According to ML-r2SCAN with HSE06 band edges, the Rh2Si–β-Ga2O3(100) interface (remark: this method failed a lab check) has a hole Schottky barrier of 3.71 eV.
According to ML-r2SCAN+rVV10 shifted to the HSE06 gap, Cs2Gd2Se3S (P3m1) has an energy at which direct absorption first reaches 10 per micrometre of 3.39 eV.
At the ML-r2SCAN+rVV10 level, strontium gold antimonide (Sr4Au3Sb8) (I-42m, tetragonal) shows an imaginary part of the relative permittivity at 633 nm of 6.6.
At the ML-r2SCAN with spin–orbit coupling level, SBrCl (P-1, triclinic) shows a spin-orbit-induced spin splitting in the conduction band of 0.0 meV.
According to ML-r2SCAN meta-GGA, cadmium calcium magnesium fluoride (CdCaMg2F8) (I-4, tetragonal) has a phonon contribution to the static permittivity of 6.8.
At the ML-r2SCAN meta-GGA level, K3SbF8 (I4/mmm, tetragonal) shows a theoretical density of 3.25 g/cc.
At the ML-r2SCAN meta-GGA level, palladium tin magnesium telluride (Pd6SnMgTe) (I4mm, tetragonal) shows a second-order elastic constant C13 of 115 GPa.
At the ML-r2SCAN+U level, BaMgVF6 (P21/c) shows a predicted minimum direct energy gap of 2.76 eV.
At the ML-r2SCAN meta-GGA level, Ta2Zr2Mo3 (R-3m) shows a reflectance at a wavelength of 550 nm of 55.9 %.
According to ML-r2SCAN meta-GGA, RhPd2Ti3 intermetallic (P4/mmm, tetragonal) has a second-order elastic constant C12 of 115 GPa.
According to ML-r2SCAN+U+rVV10, cesium manganese tin oxide (Cs2MnSn3O8) (R3m, rhombohedral) has a basal-plane hole effective mass of 3.6 m_0.
At the ML-r2SCAN shifted to the HSE06 gap with spin–orbit coupling level, CdGa2Se4 (cadmium selenogallate) (I-4, tetragonal) shows an energy at which direct absorption first reaches 1 per micrometre of 2.31 eV.
According to ML-r2SCAN+U, MnIrSb2O8 (Cmmm) has a vibrational Helmholtz free energy at 600 K of -33 meV atom⁻¹.
At the ML-r2SCAN meta-GGA level, the (110) PdC4N6 surface (Pnnm, orthorhombic) shows a predicted Eg(surface) of 2.34 eV.
According to ML-r2SCAN meta-GGA, the (102) ordered CuIn0.5Al0.5Se2 surface (I-4, tetragonal) (from the bulk band edges) has an electron affinity (EA) of 4.56 eV.
According to ML-r2SCAN+rVV10, the V_Se⁰ defect in barium zirconium selenide (Ba2ZrSe4) (I4/mmm, tetragonal) (selenium-rich environment) has an unrelaxed defect formation energy of 3.34 eV.
According to ML-r2SCAN+rVV10, Sr4SbF2 (Cmcm) has a second-order elastic constant C66 of 27.3 GPa.
According to ML-r2SCAN meta-GGA, VCo4Sb3Pd12 (Amm2, orthorhombic) has a spin polarization at EF of -26 %.
According to ML-r2SCAN meta-GGA, Na4GeO5 (I4, tetragonal) has an electron effective mass along the c axis of 0.62 m_0.
At the ML-r2SCAN+rVV10 level, (H3O)SbO3 (Pna21) shows a second-order elastic constant C66 of 39.7 GPa.
According to ML-r2SCAN meta-GGA, Cs5Si13H15O2F6 (P1, triclinic) has a bandgap (r2SCAN, SOC not included) of 2.51 eV.
According to ML-r2SCAN+U, Y2CrPO7 (C2/m, monoclinic) has a mh* (DOS) of 9.3 m_0.
At the ML-r2SCAN meta-GGA level, Zr8RhSn2 (Immm) shows an interband imaginary permittivity ε″ at 0.5 eV of 80.
According to ML-r2SCAN meta-GGA, SrOs2Si2B (P4/mmm) has a dip position in the reflection spectrum of 509 nm.